Estimates for ideal, clean interfaces

trigonal Ag2F(01-11) on B32 LiGa(110) by ML-r2SCAN+rVV10 → work of separation 2.15 J/m²
A15 Nb3Au(100) on MgCu2-type HfMo2(110) by ML-r2SCAN+rVV10 → work of separation 4.64 J/m²
P63/mcm Ta5N6(10-10) on I-42m NiSi3P4(100) by ML-r2SCAN+rVV10 (remark: this method failed a lab check: work of separation) → work of separation 2.55 J/m²
hexagonal Co(10-11) on monoclinic SrBi2O4(100) by ML-r2SCAN+rVV10 (remark: this method failed a lab check: work of separation) → work of separation 0.69 J/m²